Surrogate-model predictions

Within surrogate r²SCAN+rVV10, Nb3Au (110)/YAg (110) is found to have a separation work of 3.2 J/m2.

Within surrogate r²SCAN+rVV10, I41/a ZrGeO4(001) on F-43m BAs(100) is found to have a separation work of 1.16 J/m2.

BaNbO3 (100)/Ni3Se2 (01-12) was studied in surrogate r²SCAN+rVV10, where its separation work equals 1.2 J/m2.

Within surrogate r²SCAN+rVV10, Tm (10-10)/RbF (100) (remark: this method failed a lab check: work of separation) is found to have a separation work of 0.64 J/m2.